Estimated by a model fitted to DFT

Calculations on a CuAu(101)/B-type pentoxide-type Ta2O5(100) stack with surrogate r²SCAN+rVV10 (remark: this method failed a lab check: a work of adhesion's change between two substrates) yield a separation work of 0.8 J/m^2. Calculations on a Si(100) (Fd-3m)/BaZnF4(110) (Cmc2_1) stack with surrogate r²SCAN+rVV10 yield an ideal work of separation (W_sep) of 1.3 J/m^2. Calculations on Cmcm BaPd(010) on P4mm PbTiO3(100) with surrogate r²SCAN+rVV10 (remark: this method failed a lab check: work of separation) yield an ideal work of separation (W_sep) of 1 J/m^2. Calculations on a WN(10-10) (P-6m2)/MgGeP2(001) (I-42d) stack with surrogate r²SCAN+rVV10 (remark: this method failed a lab check: work of separation) yield an ideal work of separation (W_sep) of 1.3 J/m^2. Calculations on a MoSi2(110) (I4/mmm)/Cu2SiSe3(010) (Cc) stack with surrogate r²SCAN+rVV10 (remark: this method failed a lab check: work of separation) yield an ideal work of separation (W_sep) of 1.5 J/m^2. Calculations on a Ti(0001) (P6_3/mmc)/InF3(01-12) (R-3c) stack with surrogate r²SCAN+rVV10 (remark: this method failed a lab check: work of separation) yield an ideal work of separation (W_sep) of 4.4 J/m^2. With surrogate r²SCAN+rVV10, we obtain for a NiAl(110) (Pm-3m)/Te(10-10) (P3_121) stack (remark: this method failed a lab check: work of separation) an ideal work of separation (W_sep) of 1.3 J/m^2. With surrogate r²SCAN+rVV10, we obtain for a CuGaS2(110) (I-42d)/In4Sn3O12(001) (P-1) stack an ideal work of separation (W_sep) of 1 J/m^2.